Rough figures, taken from calculations and perturbed at random

ordered Hf0.5Zr0.5O2 (Pc), pair made of a W-for-Hf substitution and a N-for-O substitution, long-range-ordered alloy by approximate DFT-HSE06 (remark: some electrons of N_O–W_Hf(-4) may be the host's own; a level of N_O–W_Hf may be missing) => transition level below conduction band (-3/-4) 0.47 eV
monoclinic HfO2 (P2_1/c), pair made of a W-for-Hf substitution and a Ba-for-Hf substitution by approximate DFT-HSE06 => binding energy (positive if they attract) (Ba_Hf(-2) + W_Hf(+1) → Ba_Hf–W_Hf(-1)) 0.72 eV